Output of a DFT surrogate for known or invented materials (not simulated directly).

Calculations on KScSe2 [R-3m] with ML-evGW0 yield an estimated energy band gap of 3.12 eV.